Estimates, from a fitted model

Columns: ML-estimated melting point [K]; ML-estimated thermal conductivity [W/(m K)]; ML-estimated highest phonon frequency [cm⁻¹]; ML-estimated enthalpy of formation from the elements [eV atom⁻¹]
trichlorine nitride = 190, 1.58, 995, 0.09
CsTaAs2 = 1400, 2.54, 326, -0.47
Hf3Sn = 2100, 9.9, 185, -0.39
strontium samarium oxide = 2400, 2.03, 577, -3.58
CeIrC2 (Amm2) = 2000, 6.2, 1068, -0.47
W2Nb = 3100, 67, 300, 0.00
GdK3Br6 = 950, 0.84, 190, -2.10
TbLuO3 = 2500, 2.62, 625, -3.87